These calculated values have been blurred a little, so none is exact.

Approximate HSE predicts the dopant energy on the In lattice site in the second In0.5Ga0.5P atomic layer from the interface, relative to the primary interface site for Si replacing Al, Ga or In at the interface of In0.5Al0.5P grown on (001) In0.5Ga0.5P (2D concentration of 1.55×10¹⁴ atoms per cm²) to be about -0.05 eV.
Using approximate HSE, we find that the dopant energy on the Ge lattice site in the second Si0.5Ge0.5 atomic layer from the interface, relative to the primary interface site for the Si0.5Ge0.5/Si(001) heterostructure with an interfacial Ge or Si atom replaced by Bi (2D concentration of 1.69×10¹⁴ atoms per cm²) (remark: the alloy is an ordered stand-in) is 0.0 eV.
If you need the ΔE_seg (bulk Si → interface) for the Si0.75Ge0.25/Si(001) heterostructure with an interfacial Ge or Si atom replaced by Te (2D concentration of 1.69×10¹⁴ atoms per cm²) (remark: the alloy is an ordered stand-in), approximate r²SCAN gives about -0.09 eV.
Using approximate PBE0, we find that the (6+/2+) thermodynamic transition level above the valence band edge for a nearest-neighbor H(i)–N(O) pair in hafnon (HfSiO4) (remark: N_O–H_i(+6) may not be converged; the host may rearrange around N_O–H_i(+6)) is about 0.88 eV.
Property: relative energy when substituting for Ge in the first Ge atomic layer (main interface site = 0); system: Pb substituting for Ge or Si at the interface between Si0.5Ge0.5 and the Ge(001) substrate (2D concentration of 1.55×10¹⁴ atoms per cm²) (remark: the alloy is an ordered stand-in); approximate r²SCAN value: about 0.04 eV.
